Estimated by a model fitted to DFT

When magnesium selenide (100) [Fm-3m] on La2TiO5(100) [Pnma] is calculated with surrogate r²SCAN+rVV10, the work of separation is 1.38 J/m².

We ran surrogate r²SCAN+rVV10 on platinum manganese (001) [P4/mmm] on Ti2AlC(0001) [P63/mmc] and found that its work of separation is 4.02 J/m².

When ErMg(111) [Pm-3m] on bismuth(0001) [R-3m] is calculated with surrogate r²SCAN+rVV10, the work of separation is 2.14 J/m².

We ran surrogate r²SCAN+rVV10 on Ir3Si(101) [I4/mcm] on niobium(110) [Im-3m] and found that its work of separation is 5.7 J/m².

When P4/mmm TiAlN2(110) [rock salt (100)] on Cmc21 BaMgF4(010) is calculated with surrogate r²SCAN+rVV10 (remark: this method failed a lab check: work of separation), the work of separation is 0.61 J/m².

We ran surrogate r²SCAN+rVV10 on lanthanum indate (100) [Pnma] on titanium cobalt antimonide (110) [F-43m] and found that its work of separation is 2.4 J/m².

We ran surrogate r²SCAN+rVV10 on copper(I) iodide (110) [F-43m] on manganese titanate (10-14) [R-3] and found that its work of separation is 0.4 J/m².

We ran surrogate r²SCAN+rVV10 on lithium nitride (10-10) [P6/mmm] on bismuth telluride (0001) [R-3m] and found that its work of separation is 0.57 J/m².

We ran surrogate r²SCAN+rVV10 on AlTi4N3(0001) [P63/mmc] on Sr3SnO(100) [Pm-3m] and found that its work of separation is 2.09 J/m².

We ran surrogate r²SCAN+rVV10 on polonium(100) [Pm-3m] on Pd7Se4(110) [P21212] and found that its work of separation is 1.31 J/m².

We ran surrogate r²SCAN+rVV10 on HoRh(110) [Pm-3m] on sodium yttrium sulfide (10-14) [R-3m] (remark: this method failed a lab check: work of separation) and found that its work of separation is 1.04 J/m².

We ran surrogate r²SCAN+rVV10 on lanthanum(111) on a tungsten dioxide (111) substrate (remark: this method has passed no lab check, and failed one on pairs that react) and found that its work of separation is 2.19 J/m².